Estimated by a model fitted to DFT

| compound | method | work per unit area to separate the interface into two free surfaces [J m-2] |
|---|---|---|
| cubic TlCl(100)/cubic Cs2PbCl6(100) interface | surrogate r²SCAN+rVV10 | 0.18 |
| cubic LuRh2(111)/trigonal Ta2N(0001) interface | surrogate r²SCAN+rVV10 | 6.08 |